Properties predicted by machine learning for known or invented materials.

## FeSnSbO6 [P42nm], (100) surface, from the bulk band edges
ML-r²SCAN+U results
ionization potential (IP): 8.38 eV

## (11-22)-oriented trigonal AgCsIn2Te4 surface [P3121, no. 152], from the bulk band edges
ML-r²SCAN+rVV10 results
ionization potential (IP): 4.89 eV

## (001)-oriented tetragonal I4K6S surface [P4/mnc, no. 128], from the bulk band edges
ML-HSE06 results
ionization potential (IP): 4.37 eV

## (01-14)-oriented trigonal CaLi2S2 surface [P-3m1, no. 164], from the bulk band edges
ML-r²SCAN+rVV10 results
ionization potential (IP): 5.20 eV

## (010)-oriented orthorhombic ClHoO3Te surface [Pnma, no. 62], from the bulk band edges
ML-r2SCAN results
remark: 4f levels left out
ionization potential (IP): 7.63 eV

## (10-12)-oriented trigonal F6IrNi surface [P-31c, no. 163], from the bulk band edges
ML-r2SCAN results
ionization potential (IP): 7.56 eV

## Y3RaO7 [P-1], (110) surface, from the bulk band edges
ML-HSE06 results
ionization potential (IP): 5.31 eV

## Ge2(HF2)(PF6)F2 [P-1], (1-10) surface, from the bulk band edges
ML-HSE06 results
ionization potential (IP): 8.74 eV

## (210)-oriented monoclinic CrF6InSc surface [C2, no. 5], from the bulk band edges
ML-r²SCAN+U results
ionization potential (IP): 4.98 eV

## (111)-oriented cubic HoNbO6Ra2 surface [Fm-3m, no. 225], from the bulk band edges
ML-HSE06 results
remark: 4f levels left out
ionization potential (IP): 3.69 eV

## (112)-oriented orthorhombic Ga6MgP6Sb2Si surface [Fdd2, no. 43], from the bulk band edges
ML-r²SCAN+rVV10 results
ionization potential (IP): 5.18 eV

## (010)-oriented monoclinic O7Sr2Ta2 surface [C2/m, no. 12], from the bulk band edges
ML-r2SCAN results
ionization potential (IP): 5.53 eV

## (110)-oriented monoclinic Al2Ge2O7 surface [C2/m, no. 12], from the bulk band edges
ML-HSE06 results
ionization potential (IP): 9.16 eV

## (001)-oriented triclinic ordered Ca2Hf0.5Zr0.5Ti4O12 surface [P-1, no. 2], from the bulk band edges
ML-HSE06 results
ionization potential (IP): 7.56 eV

## (1-10)-oriented triclinic CuO24ScTi11 surface [P-1, no. 2], from the bulk band edges
ML-r²SCAN+U results
ionization potential (IP): 5.58 eV

## Ca3Sb2 [I-42d], (001) surface, from the bulk band edges
ML-r²SCAN+rVV10 results
ionization potential (IP): 3.77 eV

## (10-10)-oriented rhombohedral ordered Ba0.5Ca0.5S surface [R-3m, no. 166], from the bulk band edges
ML-HSE06 results
ionization potential (IP): 4.58 eV

## MoGe2O6 [C2/c], (20-1) surface, from the bulk band edges
ML-r²SCAN+U results
ionization potential (IP): 6.71 eV

## (100)-oriented orthorhombic CaCdTe2 surface [Pna21, no. 33], from the bulk band edges
ML-r²SCAN+rVV10 results
ionization potential (IP): 5.68 eV

## (101)-oriented tetragonal ordered AlSb0.5P0.5 surface [I-42d, no. 122], from the bulk band edges
ML-r2SCAN results
ionization potential (IP): 5.33 eV

## RbAg2PSe4 [I-42m], (100) surface, from the bulk band edges
ML-r2SCAN results
ionization potential (IP): 4.83 eV

## (111)-oriented cubic AuInTe surface [F-43m, no. 216], from the bulk band edges
ML-HSE06 results
ionization potential (IP): 5.22 eV

## (103)-oriented tetragonal Cl10Ir2K4O surface [I4/mmm, no. 139], from the bulk band edges
ML-HSE06 results
ionization potential (IP): 6.56 eV

## (01-12)-oriented rhombohedral F6HfHg2 surface [R-3, no. 148], from the bulk band edges
ML-HSE06 results
ionization potential (IP): 8.10 eV